Machine-learning estimates, not calculations

Si-vacancy-assisted migration of Si-site S in 4H-carborundum (charge state -1) was studied in estimated hybrid DFT (HSE06), where its migration barrier equals 5.1 eV.